Task: estimate the ML-r²SCAN+U result for KPu2F6 (I4/mmm).
Answer: r.m.s. Fermi speed 0.619 ×10⁵ m/s

Task: estimate the ML-r²SCAN result for K2Zn3InSb4 (P-4m2).
Answer: r.m.s. Fermi speed 9.5 ×10⁵ m/s

Task: estimate the ML-r²SCAN result for LaRu$_3$As (I4mm).
Answer: r.m.s. Fermi speed 3.44 ×10⁵ m/s

Q: What does ML-r²SCAN give for Ca$_2$Hf$_2$ZrBi$_2$Sb (Cmcm)?
A: The r.m.s. Fermi speed is 3.40 ×10⁵ m/s.

Q: What does ML-r²SCAN+rVV10 give for Pr2Y8GaP4Se4 (Fddd)?
A: The r.m.s. Fermi speed is 5.28 ×10⁵ m/s.

Task: estimate the ML-r²SCAN result for Zr$_3$Ni$_6$Hf$_2$ (Im$\bar{3}$m).
Answer: r.m.s. Fermi speed 1.94 ×10⁵ m/s

Q: What does ML-r²SCAN give for Mg$_2$Ru$_2$In (Cmmm)?
A: The r.m.s. Fermi speed is 4.64 ×10⁵ m/s.

Q: What does ML-r²SCAN give for Pt$_2$Au$_2$In$_3$ (Cmmm)?
A: The r.m.s. Fermi speed is 10.1 ×10⁵ m/s.